La14Zn3Ag5Pd18 [Pmm2] by ML-r2SCAN → shear modulus 22 GPa
SnCuGa₄Sr₆ [P2₁/m] by ML-r2SCAN → shear modulus 19 GPa
Ni₄Ba₃Ge₄ [Immm] by ML-r2SCAN → shear modulus 25 GPa
Zn₄Al₆Ho₈Ba₅O₃₀ [Imm2] by ML-r2SCAN → shear modulus 80 GPa